O1 Rh3 Ta3 [R-3, No. 148] | ML-r²SCAN | formation energy -0.84 eV per atom
F9 Mn1 Sb1 [P-3, No. 147] | ML-r2SCAN+rVV10 | formation energy -2.52 eV per atom
Y6O7 [P4/mmm] | ML-r²SCAN | formation energy -3.35 eV per atom
BaMg6In2 [P4/mmm] | ML-r²SCAN | formation energy -0.22 eV per atom